Surrogate-model predictions

Formula & Theory & Work per unit area to separate the interface into two free surfaces [J/m^2] \\
\hline
CaSnO$_{3}$(100) (Pnma)/Si$_{3}$N$_{4}$(10$\bar{1}$0) (P31c) stack & estimated r²SCAN+rVV10 & 3.81 \\